These calculated values have been blurred a little, so none is exact.

Q: What is the approximate hybrid DFT (HSE06) energy difference ΔE (Ge site in the 2nd Si0.5Ge0.5 atomic plane minus main interfacial site) for Si0.5Ge0.5 on Ge(001) with a substitutional Se impurity (Ge or Si site) at the interface (1.55 x 10^14 cm^-2) (remark: the alloy is an ordered stand-in)? A: -0.08 eV.
System: interfacial As-site Se in the In0.5Al0.5As/In0.5Ga0.5As(001) heterostructure (1.44 x 10^14 cm^-2); functional: approximate hybrid DFT (HSE06); ΔE (substituting for As in bulk In0.5Ga0.5As, relative to the main interface site): about -0.08 eV.
In the case of the sodium interstitial defect at the interface formed by Si0.5Ge0.5 on the (111) face of silicon (1.95 x 10^14 cm^-2) (remark: the alloy is an ordered stand-in), the E(interstitial in Si interior) − E(main interface site) from approximate hybrid DFT (HSE06) is about 0.28 eV.
The approximate DFT (r2SCAN) value of the E(Si site, 6th atomic layer of Si) − E(main interface site) for the Ge/Si(001) heterojunction with P on an interfacial Ge or Si site (1.69 x 10^14 cm^-2) is -0.01 eV.
For magnesium substituted for gallium or indium at the interface between In0.5Ga0.5P and the GaAs(001) substrate (1.56 x 10^14 cm^-2), we find the approximate DFT (r2SCAN) E(Ga site, 1st atomic layer of In0.5Ga0.5P) − E(main interface site) to be 0.06 eV.
Q: What is the approximate DFT (r2SCAN) ΔE (substituting for Si in bulk Si0.5Ge0.5, relative to the main interface site) for In in place of Ge or Si at the interface of Si0.5Ge0.5 on Ge(001) (1.55×10¹⁴ per cm²) (remark: the alloy is an ordered stand-in)? A: 0.21 eV.
Modelling Sc replacing Al, Ga or In at the interface of In0.5Al0.5As grown on (001) In0.5Ga0.5As (1.44 x 10^14 cm^-2) with approximate DFT (r2SCAN), one finds that the ΔE (substituting for In in bulk In0.5Al0.5As, relative to the main interface site) is about 0.09 eV.
The approximate DFT (r2SCAN) prediction for the E(Ga site, 1st atomic layer of GaN) − E(main interface site) of boron substituted for aluminum or gallium at the interface between Al0.25Ga0.75N and the GaN(0001) substrate (2.85 x 10^14 cm^-2) is about 0.0 eV.
Result for the hydrogen interstitial at the interface between In0.5Al0.5P and the In0.5Ga0.5P(001) substrate (1.55 x 10^14 cm^-2), approximate DFT (r2SCAN) level, energy of an interstitial in In0.5Al0.5P away from the interface, relative to the main interface site: about 0.11 eV.
Here the ΔE (substituting for Ga in bulk GaAs, relative to the main interface site) for zinc substituted for gallium or indium at the interface between In0.25Ga0.75As and the GaAs(001) substrate (1.56 x 10^14 cm^-2) is given by approximate DFT (r2SCAN) as 0.1 eV.
